However they are worded, all statements below give machine-learned estimates of the named method's results, not calculations or measurements. Some random noise has been added.

With estimated r2SCAN, the solute segregation energy (energy with the dopant at its preferred interface site less that with it in the semiconductor) for Bi on a host lattice site at the boundary between Ge(110) and a film of TaC (rock salt) (remark: an idealized interface) is -1.4 eV.
Our estimated r2SCAN estimate of the solute segregation energy (energy with the dopant at its preferred interface site less that with it in the semiconductor) for one Mn atom in an interstitial position at the boundary between Ge(111) and a film of Gd3Si5 (AlB2 type with ordered vacancies) (remark: an idealized interface) is -3.8 eV.
When an extra Cr atom between lattice sites at the Er3Si5/Ge(110) interface (remark: an idealized interface) is treated with estimated r2SCAN, the interface segregation energy (referenced to the dopant inside the semiconductor, negative if the best interface site attracts it) is -3.0 eV.
When interstitial Zr placed at the CoSi-on-Si(110) interface (remark: an idealized interface) is treated with estimated r2SCAN, the bulk-to-interface transfer energy (dopant energy at the best interface site minus that in the semiconductor) is about -3.4 eV.
With the estimated r2SCAN functional, the interface segregation energy (referenced to the dopant inside the semiconductor, negative if the best interface site attracts it) for the Ag interstitial at the interface of NbAl3 on Si(001) (remark: an idealized interface) works out to -1.0 eV.
Based on estimated r2SCAN, the best-site segregation energy for substitutional Zn on the Si site where PdGe meets Si(111) (remark: an idealized interface) is estimated at about -2.1 eV.
For the dopant segregation energy for the S_Ge substitutional defect at the junction of amorphous TiZrO4 and Ge(001) (remark: an idealized interface; a learned potential made the glass), the estimated r2SCAN value is about -2.1 eV.
Here the interfacial segregation energy (energy at the preferred interface site, taking the semiconductor interior as zero) for one F atom in an interstitial position at the interface that SiGe(001) forms with Pd3P (relaxed from COD 1539070) (remark: an idealized interface) is given by estimated r2SCAN as about -0.9 eV.
Modelling one Ni atom in an interstitial position sitting between the amorphous Al2O3 film and the Si(001) surface (remark: an idealized interface; a learned potential made the glass) with estimated r2SCAN, one finds that the solute segregation energy (energy with the dopant at its preferred interface site less that with it in the semiconductor) is -0.39 eV.
Entry for the P_Si substitutional defect where FeB4 meets Si(110) (remark: an idealized interface): estimated r2SCAN interfacial dopant segregation energy = about -1.05 eV.
The entry for the Nb interstitial at the interface between GdSi2 and Ge(111) (remark: an idealized interface) records the estimated r2SCAN segregation energy as -2.4 eV.
For the Zn/SiGe(110) interface with a substitutional Sb atom (remark: an idealized interface), the interfacial dopant segregation energy at the estimated r2SCAN level of theory is -1.1 eV.
Density functional theory with estimated r2SCAN puts the segregation energy per dopant atom for interstitial H at the interface that Ge(001) forms with amorphous Al2Si2O7 (remark: an idealized interface; a learned potential made the glass) at -2.14 eV.
In estimated r2SCAN, the best-site segregation energy associated with the W interstitial located at the Si(001)/amorphous La0.8Si0.2O1.6 boundary (remark: an idealized interface; a learned potential made the glass) is -0.97 eV.
For one Au atom in an interstitial position located at the Si(001)/Hf5Ge3 boundary (remark: an idealized interface), the estimated r2SCAN minimum segregation energy (interface minus semiconductor interior, at the most favourable site) is about -2.78 eV.
